A fitted model's guesses for possibly hypothetical materials.

* amorphous 71GeO2·29In2O3: ML-r2SCAN+rVV10 (remark: a learned potential made the glass) density 5.51 g/cm³
* orthorhombic thulium cobaltite: ML-DFT-HSE06 (remark: 4f levels left out) predicted band gap 3.36 eV
* protactinium manganese tin oxide Pa2Mn2Sn4O13 in P1: ML-DFT-HSE06 predicted band gap 1.98 eV
* Ge3Ni electrode on a-SiO2: ML-DFT-r2SCAN (remark: a learned potential made the glass) unrelaxed work of separation 0.09 J/m²
* Mg-Sc-Cu-Au compound MgSc4Cu4Au8 in C2/m: ML-DFT-r2SCAN formation energy -0.55 eV per atom
* ammonium bromide (NH4Br) in R-3c, vacant nitrogen site: ML-DFT-HSE06 (remark: further charges may be stable) transition level above valence band (+1/0) 2.51 eV
* Sr2Ge in Pnma, (001) surface: ML-DFT-r2SCAN ionization potential 2.39 eV
* hexagonal TaB2(10-11)/tetragonal Ag2BaGeS4(100) interface, lattice match 2: ML-r2SCAN+rVV10 with HSE06 band edges (remark: this method failed a lab check) electron barrier 1.01 eV